At the ML-r²SCAN + spin-orbit coupling level, Tl₂ScPuSe₄ (thallium scandium plutonium selenide) (space group P2/m, No. 10) shows a r2SCAN+SOC band gap of 0.49 eV.
At the ML-r²SCAN + spin-orbit coupling level, Y₂SnS₄ (yttrium tin sulfide) (space group C2/m, No. 12) shows a r2SCAN+SOC band gap of 1.26 eV.
According to ML-r²SCAN + spin-orbit coupling, PdPtBr2 (space group P-1) has a r2SCAN+SOC band gap of 0.71 eV.
According to ML-r²SCAN + spin-orbit coupling, Cs₃GaO₃ (cesium gallium oxide) (space group C2/m, No. 12) has a r2SCAN+SOC band gap of 3.38 eV.
At the ML-r²SCAN + spin-orbit coupling level, Be₂Si₂N₃P (space group C2, No. 5) shows a r2SCAN+SOC band gap of 2.67 eV.
According to ML-r²SCAN + spin-orbit coupling, Na₄Ta₂Se₁₁ (sodium tantalum selenide) (space group P1̄, No. 2) has a r2SCAN+SOC band gap of 1.40 eV.
At the ML-r²SCAN + spin-orbit coupling level, K2SrCaY2Cl12 (space group P321) shows a r2SCAN+SOC band gap of 5.61 eV.
According to ML-r²SCAN + spin-orbit coupling, Zr₃TiSr₄Si₄O₂₀ (space group P1̄, No. 2) has a r2SCAN+SOC band gap of 3.69 eV.
According to ML-r²SCAN + spin-orbit coupling, C₈H₁₀P₄OSe₂ (space group P2₁, No. 4) has a r2SCAN+SOC band gap of 2.51 eV.
At the ML-r²SCAN + spin-orbit coupling level, W₅H₅N₉O₆ (space group P1̄, No. 2) shows a r2SCAN+SOC band gap of 0.87 eV.
At the ML-r²SCAN + spin-orbit coupling level, TlMg₂Gd₂CsBr₁₂ (space group C2/m, No. 12) shows a r2SCAN+SOC band gap of 3.09 eV.
At the ML-r²SCAN + spin-orbit coupling level, RbNiScF₆ (rubidium nickel scandium fluoride) (space group P312, No. 149) shows a r2SCAN+SOC band gap of 4.58 eV.
At the ML-r²SCAN + spin-orbit coupling level, HfCs₂ICl₅ (space group I4mm, No. 107) shows a r2SCAN+SOC band gap of 3.20 eV.
According to ML-r²SCAN + spin-orbit coupling, BaTeF₆ (space group P2₁, No. 4) has a r2SCAN+SOC band gap of 5.52 eV.
At the ML-r²SCAN + spin-orbit coupling level, Ca₂CN₂Cl₂ (space group C2/m, No. 12) shows a r2SCAN+SOC band gap of 5.01 eV.
According to ML-r²SCAN + spin-orbit coupling, Sr₄SbAsBr₂ (space group P2/m, No. 10) has a r2SCAN+SOC band gap of 1.24 eV.
At the ML-r²SCAN + spin-orbit coupling level, YGa₁₅Al₁₆As₃₂ (yttrium gallium aluminum arsenide) (space group I4̄2m, No. 121) shows a r2SCAN+SOC band gap of 1.41 eV.
At the ML-r²SCAN + spin-orbit coupling level, minrecordite CaZnC₂O₆ shows a r2SCAN+SOC band gap of 4.86 eV.
At the ML-r²SCAN + spin-orbit coupling level, TlYbF4 (space group Pna21) shows a r2SCAN+SOC band gap of 0.77 eV.
At the ML-r²SCAN + spin-orbit coupling level, Mg₃PN (space group Cc, No. 9) shows a r2SCAN+SOC band gap of 2.07 eV.
At the ML-r²SCAN + spin-orbit coupling level, C₁₂H₁₁FO₄S (space group P1̄, No. 2) shows a r2SCAN+SOC band gap of 3.28 eV.
According to ML-r²SCAN + spin-orbit coupling, Al₂MgSiAs₄ (space group C222₁, No. 20) has a r2SCAN+SOC band gap of 1.56 eV.
According to ML-r²SCAN + spin-orbit coupling, Ca₂Cs₂BrCl₅ (space group Amm2, No. 38) has a r2SCAN+SOC band gap of 5.57 eV.
According to ML-r²SCAN + spin-orbit coupling, BaSr3Pd2O6 (space group P2/m) has a r2SCAN+SOC band gap of 0.95 eV.
According to ML-r²SCAN + spin-orbit coupling, Sr₂CaSe₃ (strontium calcium selenide) (space group P3̄m1, No. 164) has a r2SCAN+SOC band gap of 2.43 eV.
At the ML-r²SCAN + spin-orbit coupling level, La3Nd2Ta5Be10O30 (space group C2/m) (remark: 4f levels left out) shows a r2SCAN+SOC band gap of 3.94 eV.
At the ML-r²SCAN + spin-orbit coupling level, P12H14B2O5 (space group Pm) shows a r2SCAN+SOC band gap of 2.94 eV.
According to ML-r²SCAN + spin-orbit coupling, Bi₂Mg₈Te₅ (bismuth magnesium telluride) (space group I4̄m2, No. 119) has a r2SCAN+SOC band gap of 1.29 eV.
According to ML-r²SCAN + spin-orbit coupling, Tl₄Ta₂S₁₁ (thallium tantalum sulfide) (space group P1̄, No. 2) has a r2SCAN+SOC band gap of 1.56 eV.
According to ML-r²SCAN + spin-orbit coupling, ZnHfS₃O₁₂ (space group R3c, No. 161) has a r2SCAN+SOC band gap of 5.29 eV.
According to ML-r²SCAN + spin-orbit coupling, Na₄MgWO₆ (sodium magnesium tungsten oxide) (space group C2, No. 5) has a r2SCAN+SOC band gap of 3.87 eV.
According to ML-r²SCAN + spin-orbit coupling, PbBa₃S₄ (lead barium sulfide) (space group Pm, No. 6) has a r2SCAN+SOC band gap of 1.76 eV.